* ScAl3(111)/AgGaTe2(101) contact: ML-r2SCAN+rVV10 with HSE06 band edges (remark: this method failed a lab check) electron barrier 0.44 eV
* Sn2SO4 (space group Fddd): ML-DFT-HSE06 electronic permittivity 4.31
* BaCa5Zn4 (space group P4/mmm): ML-DFT-r2SCAN bulk modulus 26.7 GPa
* Ba2Sr2As2O (space group I4/mmm): ML-r2SCAN and r2SCAN+rVV10 static permittivity 26.1
* Cs9AsTe3 (space group Pm-3m), C on As's site: ML-r2SCAN+rVV10 with HSE06 band edges (remark: further charges may be stable) transition level above valence band (0/-1) 1.57 eV
* In0.875Ga0.125As/AlAs0.75Sb0.25 on InP(001): ML-HSE06 + SOC (remark: this method failed a lab check) electron barrier from the first layer into the second 0.88 eV
* Ba7Ca2Sr5O20 (space group R-3m): ML-r2SCAN+U hole mass 3.7 m_e
* Pr2C2H (space group P21/m), (10-1) surface: ML-DFT-r2SCAN work function 2.51 eV
* LiYMgWN4 (space group P21/c): ML-DFT-HSE06 electronic permittivity 4.94
* zircon-type tantalum borate: ML-r2SCAN and HSE06 static permittivity 13.5
* CoSi2(111)/ML WS2 contact: ML-r2SCAN+rVV10 unrelaxed work of separation 0.36 J/m²
* Tl5Cu3Sn2P5O20 (space group Pna21): ML-r2SCAN+U energy of formation -1.83 eV per atom
* amorphous B38Ga32Zn30 oxide: ML-DFT-r2SCAN (remark: a learned potential made the glass) static dielectric constant 8.7
* Rh(001) on C(110) (diamond structure): ML-r2SCAN+rVV10 with HSE06 band edges electron barrier 4.10 eV
* tin (Sn) (space group C2/m), dilute Ba solute: ML-r2SCAN+rVV10 heat of solution from its element -0.98 eV
* Sr2MgAs2 (space group Cmc21), C substitutional on As: ML-DFT-HSE06 (remark: further charges may be stable) transition level above valence band (0/-1) 0.75 eV
* selenium (Se) (space group P3121), substitutional As dopant: ML-r2SCAN+rVV10 with HSE06 band edges (remark: further charges may be stable) transition level above valence band (0/-1) 0.53 eV
* Sr3PtSe2(114) slab (space group I4/mmm): ML-DFT-r2SCAN surface energy 0.45 J/m²
* YZn3Sb3 (space group P63/mmc), temperature: 300: ML-r2SCAN+rVV10 mean lattice thermal conductivity with one isotope of each element at 300 K by the Boltzmann equation in r2SCAN 1.97 W/(m K)
* P63/m Ti3Se4(10-10) on Fm-3m ZrO2(110): ML-r2SCAN+rVV10 with HSE06 band edges (remark: this method failed a lab check) electron barrier 0.70 eV
* LiAlW2Ge3N8 (space group P63/mmc): ML-DFT-HSE06 estimated band gap 2.07 eV
* amorphous tellurium niobium aluminum oxide (Te0.77Nb0.19Al0.04O2.075): ML-r2SCAN+rVV10 (remark: a learned potential made the glass) formation energy -1.54 eV/atom
* bilayer ThTe3: ML-r2SCAN+rVV10 (remark: this method failed a lab check) work of separation 0.294 J/m²
* monolayer TiS3 on Ti2CCl2: ML-r2SCAN+rVV10 with HSE06 band edges (remark: this method failed a lab check) electron barrier 0.33 eV